Surrogate-model predictions

Formula; Theory; Remark; Work per unit area to separate the interface into two free surfaces [J/m^2]
P42/mnm FeGa3(111) on R-3m Bi2Te3(0001); ML-r2SCAN+rVV10; -; 0.79
AlB2-type YbSi₂(112̄0)/orthorhombic PtSi(011); ML-r2SCAN+rVV10; -; 1.89
cubic GaAs(111)A/cubic Cs₂TeBr₆(111); ML-r2SCAN+rVV10; -; 0.4
cubic TiRu(111)/cubic RhSi(111); ML-r2SCAN+rVV10; -; 4.77
Fm-3m NdSb(100) on Pm-3n Cr3Si(100); ML-r2SCAN+rVV10; -; 2.73
orthorhombic Hf₃AlN(001)/trigonal BeF₂(101̄1); ML-r2SCAN+rVV10; this method failed a lab check: work of separation; 1.14
TaN(112̄0) (P6̄2m)/hexagonal MoSe₂(0001); ML-r2SCAN+rVV10; this method failed a lab check: work of separation; 0.37
tetragonal CuAlS₂(110)/half-Heusler TaRuSb(110); ML-r2SCAN+rVV10; -; 1.47
cubic GaAs(100)/tetragonal Ba₂ZrO₄(001); ML-r2SCAN+rVV10; -; 1.07
C2 Ni5Ge3(110) on P-62m Pd2Si(10-10); ML-r2SCAN+rVV10; -; 3.31
monoclinic Pd₅B₂(100)/orthorhombic NiSi(001); ML-r2SCAN+rVV10; -; 3.71
3C-Ag(100)/hexagonal Nb₃S₄(101̄0); ML-r2SCAN+rVV10; -; 1.47
Cmcm Pd3S(110) on Fm-3m PbTe(110); ML-r2SCAN+rVV10; this method failed a lab check: work of separation; 1.77
P6/mmm TaB2(10-12) on Pnnm RuSb2(010); ML-r2SCAN+rVV10; this method failed a lab check: work of separation; 2.34
trigonal SiTe₂(101̄0)/tetragonal Mo₂N(101); ML-r2SCAN+rVV10; -; 3.25
hexagonal AlB₂(101̄1)/cubic Xe(110); ML-r2SCAN+rVV10; this method failed a lab check: work of separation; 0.16
fcc Cu(111)/cubic PbTe(110); ML-r2SCAN+rVV10; this method failed a lab check: work of separation; 1.24
cubic Laves phase NdMg₂(110)/trigonal HfS₂(0001); ML-r2SCAN+rVV10; this method failed a lab check: work of separation; 1.42
cubic ZrO₂(110)/cubic YN(100); ML-r2SCAN+rVV10; -; 2.03
orthorhombic Sb₂S₃(100)/cubic SrO(100); ML-r2SCAN+rVV10; -; 0.41
Im-3m W(110) on Pnma Pt2Ge3(201); ML-r2SCAN+rVV10; -; 3.91
orthorhombic Ru₂Si(100)/orthorhombic PdGe(011); ML-r2SCAN+rVV10; -; 3.47
Pm-3m MgAu(100) on Fm-3m CaO(100); ML-r2SCAN+rVV10; this method failed a lab check: work of separation; 1.61
R-3m PtCoO2(0001) on R-3m NaLuS2(0001); ML-r2SCAN+rVV10; this method failed a lab check: work of separation; 1.23